Estimates, from a fitted model

ML-estimated band-gap energy [eV]
BaCoCr₂O₈, 1.4
ZnMoN2, 1.2
Ca₁.₈Sr₀.₂NBr, 2.9
K₂NaLaBr₆, 5.1
Cs2PbBr6, 2.3
Ba₀.₉Mg₀.₁Se, 3.2
Mg0.6Cd0.4Se, 3.0
Ca₂.₂₅Ce₁.₇₅Bi₃, 0.20
RbGeAsSe₅, 1.8
SiIF₃ (P2₁/c, no. 14), 6.1
LiHo₀.₇₄Al₀.₂₆O₂, 6.3
NaLa₇O₁₁, 5.3
Si₀.₀₈Sb₀.₉₂, 0.36
Si₀.₇₉Eu₀.₂₁O, 2.0
K₀.₂Na₀.₈N₃, 5.1
CuN₁.₉₅Br₀.₀₅O₆, 3.2
I-42m LiInCu2Se4, 1.1
Rb₃Li₉Ge₂O₁₀, 5.3
H₂MnSe₈Sn₃, 1.4
SrTi0.78Zr0.22O3, 3.3
NaSmSiO4, 6.2
Ba₃Y₂C₃O₁₂, 6.0
NaNiPO4, 4.6
LuF₁.₉₆O₀.₀₀₁N₀.₀₁₉, 2.1